Properties predicted by machine learning for possibly hypothetical materials (not first-principles results):

Crystal  Space group  Case  Functional  Remark  Result
interface between IrSn and InGaAs2(110)  -  -  ML-r2SCAN meta-GGA  -  energy per unit interface area 0.68 J/m2
Fe(110)/1L-GaSe contact  -  -  ML-r2SCAN+rVV10  -  work of adhesion W_adh for rigid separation 1.07 J/m2
Sr6Se5Te(10-1) slab  C2/m, #12  from the bulk band edges  ML-r2SCAN+rVV10  -  ionization energy 4.73 eV
amorphous Ga56Se36Ge8 oxide  -  -  ML-r2SCAN meta-GGA  a learned potential made the glass  static dielectric constant 9.0